A fitted model's guesses for real and hypothetical materials:

We ran ML-r²SCAN+rVV10 with HSE06 band edges on V_{Se} in Mg3HgSe4 in Pmn21, #31 (at the chemical potential limit most favorable to the defect) (remark: further charges may be stable) and found that its E_form (EF at midgap) is 2.23 eV. We ran ML-r²SCAN with HSE06 band edges on Pr on Sr's site in Sr2CaBN3 in P4/mmm (in the growth that favours it most) (remark: further charges may be stable) and found that its E_form (EF at midgap) is -0.15 eV. We ran ML-r²SCAN with HSE06 band edges on Y on Mn's site in Y2MnO2Se2 in P-4m2 (in the growth that favours it most) (remark: further charges may be stable) and found that its E_form (EF at midgap) is 1.97 eV. We ran ML-r²SCAN with HSE06 band edges on F on O's site in BaCaO2 in Pnma (in the growth that favours it most) (remark: further charges may be stable) and found that its E_form (EF at midgap) is -0.85 eV. We ran ML-r²SCAN with HSE06 band edges on C_{P} in MgSiAsP in Cc, #9 (at the chemical potential limit most favorable to the defect) (remark: further charges may be stable) and found that its E_form (EF at midgap) is 2.14 eV. When Li on Sn's site in ThNiSn in F-43m (in the growth that favours it most) is calculated with ML-r²SCAN with HSE06 band edges (remark: further charges may be stable), the E_form (EF at midgap) is 1.38 eV. We ran ML-r²SCAN with HSE06 band edges on V_{Cd} in Ca2CdO3 in Fddd, #70 (at the chemical potential limit most favorable to the defect) (remark: further charges may be stable) and found that its E_form (EF at midgap) is 1.41 eV. We ran an ML model of the study of a defect (r²SCAN, against HSE06's band edges) on As_{Ge} in Li2BeGeTe4 in Pna21, #33 (remark: further charges may be stable) and found that its E_f(defect) at EF = (EV + EC)/2 for the most favorable chemical potentials is 1.07 eV.